Estimated by a model fitted to DFT

| formula | space group | system | theory | remark | result |
|---|---|---|---|---|---|
| α-Al2O3 | R-3c | P on O's site next to P on O's site | ML-predicted DFT-HSE06 | - | binding energy (positive if they attract) (P_O(-1) + P_O(-1) → P_O–P_O(-2)) 0.21 eV |
| diamond cubic Si | Fd-3m | Ag on Si's site next to Y on Si's site | surrogate DFT-HSE06 | - | binding energy (positive if they attract) (between neutral defects) 1.75 eV |
| 3C-silicon carbide | F4̄3m | pair made of carbon-site nitrogen and interstitial sodium | ML-predicted DFT-HSE06 | - | binding energy (positive if they attract) (N_C(+1) + Na_i(+1) → N_C–Na_i(+2)) -0.55 eV |
| wurtzite AlN | P63mc | Ca on Al's site next to Fe on Al's site | surrogate DFT-HSE06 | - | binding energy (positive if they attract) (Fermi level at the valence band's top) 0.03 eV |
| baddeleyite-type hafnium oxide | - | pair made of oxygen-site selenium and interstitial hydrogen | surrogate DFT-HSE06 | shallow levels aren't counted | transition level below conduction band (+7/+5) 5.13 eV |